* YSbSe (Pnma), 300 K: ML-DFT-r2SCAN c-axis lattice thermal conductivity 2.4 W m⁻¹ K⁻¹
* LaY₃Se₆ (P2₁/m), 300 K: ML-r2SCAN+rVV10 c-axis lattice thermal conductivity 2.3 W m⁻¹ K⁻¹
* Cs₂Se₃O₇ (P1̄), 300 K: ML-DFT-r2SCAN c-axis lattice thermal conductivity 0.5 W m⁻¹ K⁻¹
* La₃MnAsSe₇ (P6₃), 300 K: ML-r2SCAN+rVV10 c-axis lattice thermal conductivity 1.3 W m⁻¹ K⁻¹
* BaCa₅LaRu₃O₁₄ (Cm), 300 K: ML-DFT-r2SCAN c-axis lattice thermal conductivity 3.0 W m⁻¹ K⁻¹
* SrZn7O8 (P3m1), at 300 K: ML-DFT-r2SCAN c-axis lattice thermal conductivity 7 W m⁻¹ K⁻¹
* Ba2Tl2InAg5S7 (P-1), at 300 K: ML-DFT-r2SCAN c-axis lattice thermal conductivity 0.4 W m⁻¹ K⁻¹
* InPO₄ (Pnma), 300 K: ML-DFT-r2SCAN c-axis lattice thermal conductivity 4 W m⁻¹ K⁻¹